- bilayer VLiP2S6: ML-r²SCAN+rVV10 (remark: this method failed a lab check) work of separation 0.236 J/m²
- single-layer MoSe<sub>2</sub> in contact with Ag(111): ML-r²SCAN+rVV10 unrelaxed work of separation 0.71 J/m²